# Neural-network predictions for known or invented materials (not simulated directly)

LaFeO3 [R3c, No. 161] / ML-HSE06, on the structure from r2SCAN+U / high-frequency dielectric constant 5.27
K5UZn2S7 [P-6m2] / ML-r²SCAN (remark: without LO-TO splitting) / highest-frequency Γ mode without LO–TO splitting 349 cm⁻¹